Learned estimates of DFT results.

monoclinic Ag2SiS3(001)/anti-Ruddlesden–Popper Ca4Bi2O(001) junction; ML-r2SCAN+rVV10 (remark: this method failed a lab check); work of separation 0.79 J/m²
cubic HfN(100)/cubic Ge(110) junction, coincidence cell 2; ML-r2SCAN+rVV10 (remark: this method failed a lab check); work of separation 1.98 J/m²
rhombohedral Ti2O3(11-20)/fcc Cu(110) junction, coincidence cell 3; ML-r2SCAN+rVV10 (remark: this method failed a lab check); work of separation 1.55 J/m²
Pm-3m ScAl3(100) on P63/mmc MoSe2(0001); ML-r2SCAN+rVV10 (remark: this method failed a lab check); work of separation 0.70 J/m²
CdHfN2(01-12) [R-3m]/monoclinic LuNbO4(110) junction; ML-r2SCAN+rVV10 (remark: this method failed a lab check); work of separation 1.63 J/m²
cubic antiperovskite Ca3PN(100)/rhombohedral Ni3Se2(10-11) junction; ML-r2SCAN+rVV10 (remark: this method failed a lab check); work of separation 1.56 J/m²
monoclinic ScNbO4(010)/cubic GaAs(110) junction; ML-r2SCAN+rVV10 (remark: this method failed a lab check); work of separation 0.52 J/m²
P63/mmc Zr(10-10) on I41/amd Mg2NF(001); ML-r2SCAN+rVV10 (remark: this method failed a lab check); work of separation 1.79 J/m²
cubic CsF(110)/zinc-blende AlSb(110) junction; ML-r2SCAN+rVV10 (remark: this method failed a lab check); work of separation 0.73 J/m²
rock-salt TbTe(100)/tetragonal Nb5Se4(100) junction, coincidence cell 4; ML-r2SCAN+rVV10 (remark: this method failed a lab check); work of separation 0.75 J/m²
L10 MnPt(001)/orthorhombic Bi2O2S(021) junction; ML-r2SCAN+rVV10 (remark: this method failed a lab check); work of separation 1.66 J/m²
tetragonal CuInS2(101)/cubic VH2(111) junction; ML-r2SCAN+rVV10 (remark: this method failed a lab check); work of separation 0.97 J/m²
P4/nmm PbClF(001) on P63/mmc MoTe2(0001), fit 2; ML-r2SCAN+rVV10 (remark: this method failed a lab check); work of separation 0.27 J/m²
fcc Al(100)/hexagonal Nb2AlC(0001) junction; ML-r2SCAN+rVV10 (remark: this method failed a lab check); work of separation 4.28 J/m²
tetragonal Mo5Si3(101)/monoclinic Sr2B2O5(001) junction; ML-r2SCAN+rVV10 (remark: this method failed a lab check); work of separation 1.30 J/m²
Pnma PdGe(011) on Fd-3m La2Sn2O7(100); ML-r2SCAN+rVV10 (remark: this method failed a lab check); work of separation 1.71 J/m²
Pm-3m ZrRu(110) on P4/mmm CoPt(100), fit 3; ML-r2SCAN+rVV10 (remark: this method failed a lab check); work of separation 4.68 J/m²
Pna21 LiB3O5(100) on Pca21 HfO2(100); ML-r2SCAN+rVV10 (remark: this method failed a lab check); work of separation 1.46 J/m²
pyrite-type PtAs2(100)/orthorhombic RuP2(101) junction; ML-r2SCAN+rVV10 (remark: this method failed a lab check); work of separation 2.41 J/m²
cubic Ir(110)/trigonal SrMg2As2(0001) junction; ML-r2SCAN+rVV10 (remark: this method failed a lab check); work of separation 2.83 J/m²
kagome CoSn(0001)/rhombohedral MoS2(0001) junction; ML-r2SCAN+rVV10 (remark: this method failed a lab check); work of separation 1.28 J/m²
antiperovskite Ti3AlN(110)/hexagonal C(0001) junction; ML-r2SCAN+rVV10 (remark: this method failed a lab check); work of separation 1.85 J/m²
tetragonal ZnGeP2(110)/cubic ZnAl2O4(110) junction; ML-r2SCAN+rVV10 (remark: this method failed a lab check); work of separation 1.33 J/m²
I4/mmm ZrH2(101) on P42/mnm TaO2(100); ML-r2SCAN+rVV10 (remark: this method failed a lab check); work of separation 1.82 J/m²